Estimated by a model fitted to DFT

{"compound": "diamond", "system": "Bi_C-N_C complex", "method": "estimated HSE06", "remark": "shallow levels aren't counted", "transition level above valence band (+2/+1) [eV]": 1.7}
{"compound": "4H-SiC", "system": "complex of a B_Si substitution and a Sb atom occupying a C site", "method": "ML-HSE06", "remark": "shallow levels aren't counted", "location of ε(+2/+1) above the valence band edge [eV]": 0.13}
{"compound": "sinoite (Si2N2O)", "system": "Ti_Si-Cu_i pair", "method": "surrogate HSE06", "remark": "shallow levels aren't counted", "ε(+2/+1) referenced to the valence band edge [eV]": 0.62}
{"compound": "CaF2", "space_group": "Fm-3m", "system": "Sn on Ca's site next to Sn on Ca's site", "method": "estimated HSE06", "remark": "shallow levels aren't counted", "position of the -2/-4 level above the VBM [eV]": 8.95}
{"compound": "wurtzite GaN", "system": "Mg on the Ga site next to a missing Ga atom", "method": "ML-HSE06", "remark": "shallow levels aren't counted", "location of ε(0/-1) above the valence band edge [eV]": 1.25}
{"compound": "α-Al2O3", "system": "interstitial Li as a nearest neighbour of Na occupying one Al site", "method": "ML-HSE06", "remark": "shallow levels aren't counted", "transition level for +1/0 relative to the VBM [eV]": 0.9}
{"compound": "HfO2", "space_group": "Pca21", "system": "Ca on Hf's site next to Y on Hf's site", "method": "ML-HSE06", "remark": "shallow levels aren't counted", "-1/-3 level, VBM-referenced [eV]": 1.44}
{"compound": "HfZrO4", "space_group": "Pc", "system": "Ca_Zr-Ge_Zr pair, an ordered alloy", "method": "ML-estimated HSE06", "remark": "shallow levels aren't counted", "-2/-4 thermodynamic level (from VBM) [eV]": 4.5}
{"compound": "hexagonal La2O3", "system": "F-on-O substitution as a nearest neighbour of Cl at an interstitial site", "method": "estimated HSE06", "remark": "shallow levels aren't counted", "ε(0/-2) − E_V [eV]": 4.96}
{"compound": "hafnon (HfSiO4)", "system": "1NN complex of S on the O sublattice with the C_O substitutional defect", "method": "ML-predicted HSE06", "remark": "shallow levels aren't counted", "transition level for +6/+4 relative to the VBM [eV]": 1.73}
{"compound": "zinc-blende GaAs", "space_group": "F-43m", "system": "nearest-neighbor pair of a Zn_Ga substitution and Mn substituting for Ga", "method": "ML-predicted HSE06", "remark": "shallow levels aren't counted", "-1/-2 charge-state transition energy above the VBM [eV]": 0.67}
{"compound": "beta-Ga2O3", "space_group": "C2/m", "system": "complex of a C atom occupying an O site and La replacing a Ga atom", "method": "ML-estimated HSE06", "remark": "shallow levels aren't counted", "+4/+3 ionization level above the VBM [eV]": 2.05}